ML-r²SCAN shifted to the HSE06 gap predicts that Ag3PdF6 in P21/c has an ideal solar conversion efficiency of a 0.5 micron thick PV cell without phonon-assisted absorption of 23 %. ML-r²SCAN shifted to the HSE06 gap predicts that Mg3Np2Ta2O13 in P1 has an ideal solar conversion efficiency of a 0.5 micron thick PV cell without phonon-assisted absorption of 6 %.